Estimated by a model fitted to DFT

{"formula": "AlB2-type yttrium disilicide (101̄1) on SrZn₂P₂(0001)", "xc": "ML-r²SCAN+rVV10", "remark": "this method failed a lab check: work of separation", "W_sep [J/m²]": 0.99}
{"formula": "LaZn(111) on titanium diantimonide (112)", "xc": "ML-r²SCAN+rVV10", "W_sep [J/m²]": 2.31}
{"formula": "Fd-3m LuRh2(110) on P-421c Pd4Se(100)", "xc": "ML-r²SCAN+rVV10", "W_sep [J/m²]": 3.81}
{"formula": "Pmc21 AlGaN2(010) [wurtzite (10-10)] on Pna21 CdP2(100)", "xc": "ML-r²SCAN+rVV10", "W_sep [J/m²]": 1.33}
{"formula": "aluminum arsenide (110) on copper indium sulfide (101)", "xc": "ML-r²SCAN+rVV10", "W_sep [J/m²]": 0.97}
{"formula": "I4/mmm Tb2O2Te(103) on P-4m2 AlInP2(100) [zincblende (110)]", "xc": "ML-r²SCAN+rVV10", "W_sep [J/m²]": 1.01}
{"formula": "aluminum(100) on c-BN(100)", "xc": "ML-r²SCAN+rVV10", "remark": "this method failed a lab check: work of separation", "W_sep [J/m²]": 2.69}
{"formula": "ErMg(100) on trinickel boride (001)", "xc": "ML-r²SCAN+rVV10", "W_sep [J/m²]": 4.04}
{"formula": "SrPd₅(0001) on hafnium(0001)", "xc": "ML-r²SCAN+rVV10", "W_sep [J/m²]": 5.29}
{"formula": "titanium hydride (101) on monoclinic hafnium oxide (101̄)", "xc": "ML-r²SCAN+rVV10", "remark": "this method failed a lab check: work of separation", "W_sep [J/m²]": 1.35}
{"formula": "silicon carbide (110) [F4̄3m] on sodium magnesium fluoride (001)", "xc": "ML-r²SCAN+rVV10", "W_sep [J/m²]": 2.1}
{"formula": "YbIn(111) on Ti₆O(101̄0)", "xc": "ML-r²SCAN+rVV10", "W_sep [J/m²]": 2.96}
{"formula": "Pnnm Pd2B(101) on Cmcm YGe(001)", "xc": "ML-r²SCAN+rVV10", "W_sep [J/m²]": 2.49}
{"formula": "rhombohedral indium monoselenide (0001) on thallium bromide (110)", "xc": "ML-r²SCAN+rVV10", "W_sep [J/m²]": 0.26}
{"formula": "Pmc21 ScAlN2(010) [wurtzite (10-10)] on F-43m BeSe(100)", "xc": "ML-r²SCAN+rVV10", "W_sep [J/m²]": 2.36}
{"formula": "Ti₃AlC(100) on potassium azide (001)", "xc": "ML-r²SCAN+rVV10", "remark": "this method failed a lab check: work of separation", "W_sep [J/m²]": 1.67}
{"formula": "BaMg₂As₂(0001) on strontium chloride (111)", "xc": "ML-r²SCAN+rVV10", "W_sep [J/m²]": 0.28}
{"formula": "Co₂MnSn(111) on wurtzite copper(I) iodide (0001)B", "xc": "ML-r²SCAN+rVV10", "remark": "this method failed a lab check: work of separation", "W_sep [J/m²]": 1.62}
{"formula": "C2/m Pt3Si(110) on R-3 ScCl3(0001)", "xc": "ML-r²SCAN+rVV10", "remark": "this method failed a lab check: work of separation", "W_sep [J/m²]": 0.34}
{"formula": "ruthenium aluminide (100) on V₃Sb(110)", "xc": "ML-r²SCAN+rVV10", "W_sep [J/m²]": 6.91}
{"formula": "zinc chromite (110) on InGaAs₂(112) [zincblende (110)]", "xc": "ML-r²SCAN+rVV10", "W_sep [J/m²]": 1.28}
{"formula": "LaRu₂(100) on YIr₂(100)", "xc": "ML-r²SCAN+rVV10", "W_sep [J/m²]": 4.36}
{"formula": "nickel monoaluminide (110) on beryllium sulfide (100)", "xc": "ML-r²SCAN+rVV10", "remark": "this method failed a lab check: work of separation", "W_sep [J/m²]": 1.12}
{"formula": "magnesium(101̄0) on indium(I) bromide (010)", "xc": "ML-r²SCAN+rVV10", "remark": "this method failed a lab check: work of separation", "W_sep [J/m²]": 0.45}
{"formula": "molybdenum(110)/vanadium carbide (001) interface", "xc": "ML-r²SCAN+rVV10", "remark": "this method has passed no lab check, and failed one on pairs that react", "W_sep [J/m²]": 4.14}
{"formula": "tricalcium tungstate (001) on gallium phosphide (110)", "xc": "ML-r²SCAN+rVV10", "W_sep [J/m²]": 1.22}
{"formula": "copper dialuminide (110) on zirconium(101̄1)", "xc": "ML-r²SCAN+rVV10", "W_sep [J/m²]": 3.41}
{"formula": "Pt₂Ge₃(001) on barium selenide (100)", "xc": "ML-r²SCAN+rVV10", "remark": "this method failed a lab check: work of separation", "W_sep [J/m²]": 0.72}
{"formula": "R-3m Ge4As2Te7(0001) on P-3m1 HfS2(0001)", "xc": "ML-r²SCAN+rVV10", "W_sep [J/m²]": 0.26}
{"formula": "holmium monotelluride (100) on YGa₂(101̄1)", "xc": "ML-r²SCAN+rVV10", "W_sep [J/m²]": 1.24}
{"formula": "niobium gallium carbide (0001) on Hf₂N₂S(0001)", "xc": "ML-r²SCAN+rVV10", "remark": "this method failed a lab check: work of separation", "W_sep [J/m²]": 3.52}
{"formula": "Ti₆O(101̄0) on tin selenide (111) [Cmcm]", "xc": "ML-r²SCAN+rVV10", "remark": "this method failed a lab check: work of separation", "W_sep [J/m²]": 3.31}